Estimated by a model fitted to DFT

Q: What does surrogate HSE06 give for the S_O-V_O pair in charge state +2 in ZrO2 (P42/nmc) (tetragonal)?
A: The migration enthalpy is 1.55 eV.

Task: estimate the estimated r2SCAN result for interstitial Sc, q = +1 in SiC (4H).
Answer: hopping barrier for long-range diffusion 2.48 eV

Task: estimate the estimated HSE06 result for interstitial C in charge state 0 in hafnon, HfSiO4.
Answer: migration energy 1.89 eV

Q: What does surrogate r2SCAN give for the -2 state of the Ge_Zn–V_Zn complex in ZnTe (zinc-blende)?
A: The rate-limiting migration barrier is 1.57 eV.